# Output of a DFT surrogate for materials that may not exist (not simulated directly)

When NaAgSi2O6 in P-1 is calculated with ML-r²SCAN+U (remark: without LO-TO splitting), the highest zone-center phonon frequency is 1056 cm-1.